Predictions of a model fitted to DFT (not simulated directly):

| Formula | Symmetry | Functional | B$_{0}$ [GPa] |
|---|---|---|---|
| cubic ordered Mg$_{2}$Ge$_{0.0625}$Si$_{0.9375}$ | Im$\bar{3}$m | ML-DFT-r2SCAN | 57 |
| HfNi3 | R-3m | ML-DFT-r2SCAN | 203 |
| ordered FrI₀.₂₅Cl₀.₇₅ | Cmmm | ML-r2SCAN+rVV10 | 13.2 |
| BaAlSn3 | I4mm | ML-DFT-r2SCAN | 45.7 |
| Al3Fe2B2Ir3 | I4/mmm | ML-DFT-r2SCAN | 231 |
| trigonal CMgN$_{2}$Ti$_{2}$ | P$\bar{3}$m1 | ML-DFT-PBEsol | 232 |
| triclinic B$_{2}$F$_{3}$H$_{7}$P$_{2}$ | P1 | ML-r2SCAN+rVV10 | 10.1 |
| CaLaIn6 | P4/mmm | ML-DFT-r2SCAN | 48.4 |